# Estimates from a network trained on simulations for known or invented materials (not calculations)

At the ML-r2SCAN level, Zr9GeSN6 in F-43m shows a plasma frequency ωp of 2.77 eV.